Estimates for ideal, clean interfaces

## TaN(100) (Fm-3m)/K3Sb(10-11) (P63/mmc)
ML-predicted r2SCAN+rVV10 results
remark: this method failed a lab check: work of separation
work of separation: 0.57 J/m²

## TmTl(110) (Pm-3m)/TiTc(110) (Pm-3m)
ML-predicted r2SCAN+rVV10 results
work of separation: 2.99 J/m²

## Fm-3m ZrB12(110) on P63/mmc Ta2AlC(0001)
ML-predicted r2SCAN+rVV10 results
work of separation: 5.3 J/m²

## TaN(10-11) (P-62m)/ThTe(110) (Pm-3m)
ML-predicted r2SCAN+rVV10 results
work of separation: 2.65 J/m²